Machine-learning estimates, not calculations

surrogate r2SCAN+rVV10 gives F-43m NbRuSb(110) on Fm-3m CsF(100) a work of separation per unit area of 0.9 J/m^2.
surrogate r2SCAN+rVV10 gives CoPt (001) on a BaMg$_2$As$_2$ (0001) substrate (remark: this method failed a lab check: work of separation) a work of separation per unit area of 2.3 J/m^2.
surrogate r2SCAN+rVV10 predicts that IrF$_3$ (10$\bar{1}$4) on a BaTiF$_6$ (01$\bar{1}$2) substrate has a work of separation per unit area of 2 J/m^2.
surrogate r2SCAN+rVV10 predicts that a film of Ir (111) on Ti-ended TiB$_2$ (0001) (remark: this method has passed no lab check, and failed one on pairs that react) has an interface separation energy of 6.5 J/m^2.
surrogate r2SCAN+rVV10 gives Yb (100) on a Co$_2$MnSi (110) substrate a work of separation per unit area of 2.6 J/m^2.
surrogate r2SCAN+rVV10 predicts that MoGe$_2$ (001) on a LaOS (201) substrate (remark: this method failed a lab check: work of separation) has a work of separation per unit area of 1.5 J/m^2.
surrogate r2SCAN+rVV10 predicts that TiSi$_2$ (001) [Fddd] on an ilmenite-type CaSnO$_3$ (01$\bar{1}$2) substrate (remark: this method failed a lab check: work of separation) has a work of separation per unit area of 1.7 J/m^2.
surrogate r2SCAN+rVV10 gives LaTe (100) on a Sr$_3$V$_2$O$_8$ (01$\bar{1}$2) substrate (remark: this method failed a lab check: work of separation) a work of separation per unit area of 0.9 J/m^2.
surrogate r2SCAN+rVV10 predicts that CrGeTe$_3$ (0001) on a CaMg$_2$N$_2$ (0001) substrate has a work of separation per unit area of 0.5 J/m^2.
surrogate r2SCAN+rVV10 predicts that Y$_2$C (10$\bar{1}$4) on a NiSb (10$\bar{1}$0) substrate has a work of separation per unit area of 1.8 J/m^2.
surrogate r2SCAN+rVV10 predicts that RbLuS$_2$ (0001) on a NaCl (100) substrate has a work of separation per unit area of 0.1 J/m^2.
surrogate r2SCAN+rVV10 gives Cmcm Pd3Te2(110) on R-3m NaHoS2(0001) (remark: this method failed a lab check: work of separation) a work of separation per unit area of 0.7 J/m^2.